# Machine-learning estimates for materials that may not exist (not first-principles results)

1. Sr(111)/Bi2O3(−101) interface: ML-r²SCAN+rVV10 (remark: this method failed a lab check) interfacial work of separation 2.11 J m-2
2. Cd(0001)/ZrO2-terminated BaZrO3(001) interface: ML-r²SCAN+rVV10 (remark: this method failed a lab check) interfacial work of separation 0.65 J m-2
3. Pt3Sn(111)/BaF2(110) interface: ML-r²SCAN+rVV10 (remark: this method failed a lab check) interfacial work of separation 0.48 J m-2
4. Al(111)/Nb2C(01−12) interface: ML-r²SCAN+rVV10 (remark: this method failed a lab check) interfacial work of separation 3.28 J m-2
5. Pd(001)/MgF2(100) interface: ML-r²SCAN+rVV10 (remark: this method failed a lab check) interfacial work of separation 0.43 J m-2
6. Ni(001)/IrO2(110) interface: ML-r²SCAN+rVV10 (remark: this method failed a lab check) interfacial work of separation 3.12 J m-2
7. W(110) on B-ended MoB2(0001) (rhombohedral MoB2 structure): ML-r²SCAN+rVV10 (remark: this method failed a lab check) interfacial work of separation 5.40 J m-2
8. CuZn(110) on NaF(001) (rock salt structure): ML-r²SCAN+rVV10 (remark: this method failed a lab check) interfacial work of separation 0.32 J m-2
9. Co(0001) on Nb2C(01−11) (anti-CdI2 structure): ML-r²SCAN+rVV10 (remark: this method failed a lab check) interfacial work of separation 3.97 J m-2
10. Bi(0001)/La2SiO5(−101) interface: ML-r²SCAN+rVV10 (remark: this method failed a lab check) interfacial work of separation 0.36 J m-2
11. Sb(0001)/Pt2Si(112) interface: ML-r²SCAN+rVV10 (remark: this method failed a lab check) interfacial work of separation 1.27 J m-2
12. Cr(110)/Si-terminated Ti3SiC2(0001) interface: ML-r²SCAN+rVV10 (remark: this method failed a lab check) interfacial work of separation 4.18 J m-2
13. Pb(111)/corundum-structured In2O3(11−20) interface: ML-r²SCAN+rVV10 (remark: this method failed a lab check) interfacial work of separation 0.82 J m-2
14. Hf(0001) on IrO2(101) (rutile structure): ML-r²SCAN+rVV10 (remark: this method failed a lab check) interfacial work of separation 6.11 J m-2
15. K(110)/HfSi2(101) interface: ML-r²SCAN+rVV10 (remark: this method failed a lab check) interfacial work of separation 1.06 J m-2
16. Sb(0001)/YF3(010) interface: ML-r²SCAN+rVV10 (remark: this method failed a lab check) interfacial work of separation 0.21 J m-2
17. W(110) on NbB(111) (CrB structure): ML-r²SCAN+rVV10 (remark: this method failed a lab check) interfacial work of separation 5.26 J m-2
18. In(101)/Mo2N(100) interface: ML-r²SCAN+rVV10 (remark: this method failed a lab check) interfacial work of separation 2.11 J m-2
19. Ru(0001)/V-terminated V3Si(001) interface: ML-r²SCAN+rVV10 (remark: this method failed a lab check) interfacial work of separation 5.06 J m-2
20. Al3Sc(111)/B2O3(01−11) interface: ML-r²SCAN+rVV10 (remark: this method failed a lab check) interfacial work of separation 0.32 J m-2
21. NiAl(110) on WSi2(001) (molybdenum disilicide structure): ML-r²SCAN+rVV10 (remark: this method failed a lab check) interfacial work of separation 3.15 J m-2
22. Os(0001)/MgF2(100) interface: ML-r²SCAN+rVV10 (remark: this method failed a lab check) interfacial work of separation 0.45 J m-2
23. W(110)/ReB2(11−20) interface: ML-r²SCAN+rVV10 (remark: this method failed a lab check) interfacial work of separation 5.91 J m-2
24. Fe(110)/BaO(001) interface: ML-r²SCAN+rVV10 (remark: this method failed a lab check) interfacial work of separation 1.09 J m-2
25. Pb(111) on TiO2(101) (anatase structure): ML-r²SCAN+rVV10 (remark: this method failed a lab check) interfacial work of separation 0.44 J m-2
26. Pt(111)/N-terminated Ta2N(0001) interface: ML-r²SCAN+rVV10 (remark: this method failed a lab check) interfacial work of separation 2.25 J m-2
27. TiAl(101) on MoO3(100) (molybdite structure): ML-r²SCAN+rVV10 (remark: this method failed a lab check) interfacial work of separation 3.36 J m-2
28. W(110)/Al-terminated AlB2(0001) interface: ML-r²SCAN+rVV10 (remark: this method failed a lab check) interfacial work of separation 4.51 J m-2
29. Re(0001)/MgTiO3(10−14) interface: ML-r²SCAN+rVV10 (remark: this method failed a lab check) interfacial work of separation 1.40 J m-2
30. TiN(001)/NiGe(210) interface: ML-r²SCAN+rVV10 (remark: this method failed a lab check) interfacial work of separation 1.46 J m-2
31. Cr(110)/MoB(110) interface: ML-r²SCAN+rVV10 (remark: this method failed a lab check) interfacial work of separation 4.25 J m-2
32. Be(0001)/WC-terminated W2C(110) interface: ML-r²SCAN+rVV10 (remark: this method failed a lab check) interfacial work of separation 3.68 J m-2